Learned estimates of DFT results for known or invented materials.

ruthenium(0001) coating on strontium molybdate (112) by ML-r²SCAN+rVV10 with HSE06 band edges => electron barrier 1.07 eV
beryllium(0001) coating on lanthanum indate (100) by ML-r²SCAN+rVV10 with HSE06 band edges => electron barrier 0.93 eV
barium(110) coating on lithium phosphate (110) by ML-r²SCAN+rVV10 with HSE06 band edges => electron barrier 2.39 eV
thallium(0001) coating on niobium pentoxide (100) by ML-r²SCAN+rVV10 with HSE06 band edges => electron barrier 0.30 eV
nickel monoaluminide (110) coating on cadmium fluoride (111) by ML-r²SCAN+rVV10 with HSE06 band edges => electron barrier 0.18 eV
CuAu(101) on Al2O3(01−12) (corundum structure) by ML-r²SCAN+rVV10 with HSE06 band edges => electron barrier 4.38 eV
thallium(0001) coating on sodium tantalate (120) by ML-r²SCAN+rVV10 with HSE06 band edges => electron barrier -0.12 eV
aluminum(001) coating on potassium bromide (110) by ML-r²SCAN+rVV10 with HSE06 band edges => electron barrier 2.43 eV
platinum(001) coating on zinc oxide (10−10) by ML-r²SCAN+rVV10 with HSE06 band edges => electron barrier 0.66 eV
aluminum(001) coating on sodium fluoride (001) by ML-r²SCAN+rVV10 with HSE06 band edges => electron barrier 2.99 eV
silver(111) coating on niobium pentoxide (111) by ML-r²SCAN+rVV10 with HSE06 band edges => electron barrier 0.53 eV
Zn(0001) on LaAlO3(11−20) (rhombohedral perovskite structure) by ML-r²SCAN+rVV10 with HSE06 band edges => electron barrier 1.26 eV